Predictions of a model fitted to DFT for materials that may not exist (not first-principles results):

holmium orthovanadate (space group P$\bar{1}$, #2), (011)-oriented surface
functional: ML-r2SCAN+rVV10
remark: 4f levels left out
ionization energy: 7.36 eV